These notes report only estimates from a machine-learned model of what the named methods would give, not calculations or measurements. Some random noise has been added.

As for a vacancy whose nearest neighbours include one Be and three Zn in germanium, the total association energy (energy released when the vacancy and all dopants come together, all species neutral) with surrogate HSE06 comes out at about 3.6 eV.
The surrogate HSE06 functional places the pairwise binding energy for a single Ni interstitial next to a single Cr atom replacing Ga in GaN (P63mc) (remark: all defects neutral) at about 2.2 eV.
Result for Pb(001) deposited over N at a coverage of 1/3 ML on Mo2C(101) (ζ-Fe2N structure) (remark: not checked against measurements), surrogate r2SCAN level, relaxed work of separation: 1.0 J/m2.
Note that the surrogate r2SCAN+rVV10 relaxed separation energy per unit area for the Ag(001)/bixbyite-type Sc2O3(110) junction incorporating 2.9 atoms/nm² of H (remark: this method failed a lab check: a work of adhesion's change between two substrates) is 1.01 J/m2.
Estimated neutral complex binding energy for a defect pair in wurtzite BeO with interstitial H next to Bi substituting for O (surrogate HSE06): 4.3 eV.
Going by surrogate HSE06, the neutral binding energy (referenced to the two isolated neutral defects, positive if pairing is favoured) for a complex of a single Co atom replacing Al and an interstitial Cl atom at nearest-neighbour separation in wurtzite AlN should be about 2.8 eV.
The short answer is that the surrogate HSE06 sequential binding energy (energy with which the preformed neutral cluster holds one further neutral interstitial) for a vacancy decorated with three P on adjacent substitutional sites in Si (Fd-3m) after capturing one Au atom in an interstitial position is 5.1 eV.
Turning to a film of Ba(110) on calcium hexaboride-type LaB6(111) with 2.12 ML of B at the interface (remark: not checked against measurements), the surrogate r2SCAN relaxed work of separation amounts to about 1.8 J/m².
Using surrogate HSE06, we find that the defect-defect binding energy for a vacancy left by a missing In atom in the first coordination shell of Co at an interstitial site in InGaAs2 (P-4m2) (remark: all defects neutral) is about 3.4 eV.
The surrogate r2SCAN number for the relaxed work of separation (cost per unit area of detaching the film, with the impurity on the more favourable face) of the interface between Sn(100) and Co-ended CoSi(111) (FeSi structure) containing O at a coverage of 0.36 ML (remark: not checked against measurements) is 1.19 J/m².
Turning to S at a site normally held by O directly beside a single Hf atom replacing Zn in crystalline InGaZnO4, with Ga and Zn ordered in rows, the surrogate HSE06 pair binding energy (neutral charge states, negative if unbound) amounts to -0.6 eV.
The surrogate r2SCAN segregation energy (minimum dopant energy over interface sites minus its energy within the semiconductor) for the K/Si(001) heterointerface hosting a single Al interstitial (remark: an idealized interface) is -1.7 eV.
In surrogate HSE06, the pair binding energy (neutral charge states, negative if unbound) associated with Se occupying one O site and the P-on-N substitution side by side in orthorhombic Si2N2O is about 0.55 eV.
We consider the S-on-Si substitution at the interface that Si(001) forms with WSi2 (remark: an idealized interface), for which the surrogate r2SCAN segregation energy (dopant energy at the best interface site minus that inside the semiconductor) is -2.30 eV.
What does surrogate r2SCAN give for the bulk-to-interface segregation energy of Zr at an interstitial site at the boundary between Si(110) and a film of Ta (remark: an idealized interface)? -2.7 eV.
For the pair binding energy for SiGe, ordered as zinc blende (the real alloy is random) containing a vacant Si site and the Li_i defect as nearest neighbours (remark: all defects neutral), the surrogate HSE06 value is 1.45 eV.
